Predictions of a model fitted to DFT

Formula  Symmetry  Theory  Spin polarization at EF [%]
cubic Mn₃Te₄  P4̄3m  ML-r2SCAN meta-GGA  100